Approximate values: calculated results with some random noise added.

For Co hopping between interstitial positions in bulk 2H-tungsten(IV) selenide (#194, net charge 0, unpaired electrons: 1) (remark: At the lowest form or the saddle a carrier is only weakly bound, and spreads over much of the supercell), the approximate DFT (r2SCAN) upper bound on the migration barrier (in all three dimensions) is about 1.98 eV.
In the case of the junction between barium titanate and sodium tantalate, (001) orientation, at the in-plane lattice constant of BaTiO3 (remark: this method failed a lab check: barrier for electrons), the electron barrier from the first layer into the second from approximate dielectric-dependent hybrid + SOC is about 0.5 eV.
Entry for interfacial As-site Bi in the Al0.5Ga0.5As/GaAs(001) heterostructure (1.56 x 10^14 cm^-2): approximate hybrid DFT (HSE06) energy relative to the main interface site (in place of As, in the interior of Al0.5Ga0.5As) = about 0.1 eV.
Approximate DFT (r2SCAN) migration barrier (within the (0 0 1) plane) for B hopping between interstitial positions in rhombohedral yttrium oxide fluoride (#166, triply positive) (remark: In r2SCAN a form with the displaced host atom further from the guest, or the host further rearranged, lies up to 0.2 eV below the lowest compact form; In r2SCAN the search met a form with two or more host atoms on other elements' sites, 1.2 eV under the path's top): 1.2 eV.
The approximate hybrid DFT (HSE06) transition level above valence band (0/-1) for a pair made of a Hf substitutional on Zr and a Si substitutional on Zr in m-zirconium(IV) oxide is about 4.67 eV.
If you need the electron barrier for MoSi2 on Si(111), with segregated Mg (remark: this method failed its lab check), approximate r²SCAN with HSE06 band edges gives about 0.4 eV.
Approximate hybrid DFT (HSE06) metastable transition level above valence band (+1/0) for C on O's site next to In on Hf's site in monoclinic HfO2 (P21/c): about 2.93 eV.
System: Fe in place of Al or Ga at the interface of AlN on GaN(0001) (2.85×10¹⁴ per cm²); functional: approximate hybrid DFT (HSE06); segregation energy (from the interior of GaN): about -0.05 eV.
This section concerns the monoclinic arsenic telluride (100)/monoclinic AsS2(100) heterojunction, whose conduction offset (film less substrate) in approximate r²SCAN+rVV10 with HSE06 band edges is -0.82 eV.
With approximate r²SCAN+rVV10 with HSE06 band edges, the conduction offset (film less substrate) for the tetragonal Sr2ZnN2(001)/high-temperature hexagonal barium aluminate (0001) heterojunction is -0.58 eV.
For S on C's site next to S on C's site in 4H-SiC (P63mc), the approximate hybrid DFT (HSE06) binding energy (positive if they attract) (between neutral defects) is about 0.17 eV.
Approximate hybrid DFT (HSE06) | V_N-mediated S_N diffusion in β-trisilicon tetranitride (#176, doubly positive) | top of the highest hop in which the guest moves | 5.24 eV
Next is Au hopping between interstitial positions in wurtzite beryllium monoxide (#186, singly positive), where approximate DFT (r2SCAN) puts the migration barrier (within the (0 0 1) plane) at 1.52 eV.
With the approximate r²SCAN+rVV10 with HSE06 band edges functional, the electron barrier from the lower sheet into the upper for a bilayer with lanthanum oxychloride on top of platinum ditelluride works out to 1.69 eV.
When a bilayer with WTeS on top of MoxW1−xTe2 (x = 0.5) (remark: this method failed a lab check: barrier for holes) is treated with approximate r²SCAN+rVV10 with HSE06 band edges, the hole barrier from the lower sheet into the upper is about 1.61 eV.
Approximate hybrid DFT (HSE06) predicts the partition energy (inside Al0.25Ga0.75As less inside GaAs) for Fe substituting for Al or Ga at the Al0.25Ga0.75As/GaAs(001) interface (1.56 x 10^14 cm^-2) to be 0.04 eV.
The approximate DFT (r2SCAN) prediction for the unrelaxed work of separation of crystalline Zr3AlN4 on amorphous Al2O3 with 2 O/nm² between them (remark: a learned potential made the glass) is 3.0 J/m².
We consider a pair made of a N substitutional on As and an O substitutional on As in GaAs (gallium monoarsenide), for which the approximate DFT (r2SCAN) lowest energy found relative to the nearest pair (charge +1, 5.67 Å apart) is 0.1 eV.
